The room-temperature ML-estimated relative permittivity of Be0.08Mg0.92O (Fm-3m) comes to 10.2.

For the model, P-6m2 RbSrSiO3F gets an ML-estimated band gap of 6.8 electron volts.

Regarding OCl3, its ML-estimated electron affinity E_A is 4.05 eV.

Correction: the ML-estimated enthalpy of formation from the elements of Ba3SnI10 is -1.49 eV/atom.

We note that TlAs (Fd-3m) has an ML-estimated point of fusion of 660 K.

Fe0.63Cu0.0096Ni0.3104Co0.05 shows an ML-estimated elastic stiffness constant C44 of around 108 GPa.

Pd2GeO4 has an ML-estimated elastic stiffness constant C13 of approximately 110 gigapascals.

Similarly, the ML-estimated thermal conductivity λ of CS3Sr is 0.79 W/(m K).

Parameter used for CaP2SeO8 — ML-estimated band gap: 5.8 eV

Note that the room-temperature ML-estimated incompressibility of Cs2LiAg2SbO4 is 34.3 GPa.

CaSi3MoH8O14 has an ML-estimated static permittivity of approximately 6.5.

In Mg2B4Se13, ML-estimated mean atomic volume is 22 Å^3.